ML estimates for real and hypothetical materials:

the junction between InAs1−xPx (x = 0.125) and AlSb, pseudomorphic on GaSb(001) was studied in ML-HSE06 with spin–orbit coupling (remark: this method failed a lab check), where its band offset CBM(AlSb) − CBM(InAs0.875P0.125) equals 1.35 eV.
the (100) Sc5ZrC4 surface (C2/m) was studied in ML-r2SCAN, where its ΔE_F* (r2SCAN) equals -3.36 eV.
Al substituting for Ge in CdGeAsP (I212121) was studied in ML-r2SCAN with HSE06 band edges (remark: further charges may be stable), where its (−1/0) acceptor level above the valence band equals 0.00 eV.
BaSr9Ca6Sn9Pd3 (P-62m) was studied in ML-r2SCAN+rVV10, where its formation energy per atom equals -0.75 eV atom⁻¹.
Within ML-HSE06, TeSeO4 (Pbam) is found to have an estimated electronic band gap of 4.30 eV.
BaMg2(PO4)2 (R-3) was studied in ML-HSE06, where its ε_inf equals 2.70.
Within ML-r2SCAN, a neutral S vacancy in SrHf3Ga3Te4S6 (I-4m2) (S-rich) is found to have an E_f of 3.63 eV.
InLi4Pd3F12 (Im-3) was studied in ML-r2SCAN, where its estimated electronic band gap equals 0.00 eV.